crystal & theory & remark & result \\
\hline
amorphous lanthanum silicon scandium oxide (La0.55Si0.26Sc0.19O1.63) & ML-DFT-HSE06 & a learned potential made the glass & estimated electronic band gap taking tail states into account 5.37 eV \\
Os(0001) on top of KCl(001) & ML-r²SCAN+rVV10 & this method failed a lab check & work of separation (WoS) 0.44 J/m² \\